Machine-learning estimates, not calculations

We ran surrogate r2SCAN+rVV10 on RbN3(001) covered by Mo2N(101) (remark: this method failed a lab check: work of separation) and found that its work of separation is 1 J/m².
When NiMnSb(110) covered by Ni3Sn4(001) is calculated with surrogate r2SCAN+rVV10, the work of separation is 2.2 J/m².
When Pbam Ru5Si3(100) on Cmc21 SrBi2Ta2O9(100) is calculated with surrogate r2SCAN+rVV10 (remark: this method failed a lab check: work of separation), the work of separation is 2.1 J/m².
When polar orthorhombic ZrO2(110) covered by WC(10-10) is calculated with surrogate r2SCAN+rVV10 (remark: this method failed a lab check: work of separation), the work of separation is 1.5 J/m².
We ran surrogate r2SCAN+rVV10 on PbI2(0001) covered by LaPb3(111) (remark: this method failed a lab check: work of separation) and found that its work of separation is 0.3 J/m².
We ran surrogate r2SCAN+rVV10 on CuSe2(101) covered by MgB2(10-11) and found that its work of separation is 2 J/m².
When BiFeO3(11-20) covered by CdP2(100) is calculated with surrogate r2SCAN+rVV10, the work of separation is 1 J/m².
We ran surrogate r2SCAN+rVV10 on Ni3B(010) covered by TaNi3(001) and found that its work of separation is 5.3 J/m².
We ran surrogate r2SCAN+rVV10 on SrF2(111) covered by AlAs(111)B and found that its work of separation is 0.6 J/m².
We ran surrogate r2SCAN+rVV10 on YbHg(111) covered by Ir(100) and found that its work of separation is 3.4 J/m².
When Pa-3 PtP2(110) on P4mm BaTiO3(110) is calculated with surrogate r2SCAN+rVV10, the work of separation is 1.4 J/m².
We ran surrogate r2SCAN+rVV10 on LaRh2(110) covered by Pd3S(001) and found that its work of separation is 3.7 J/m².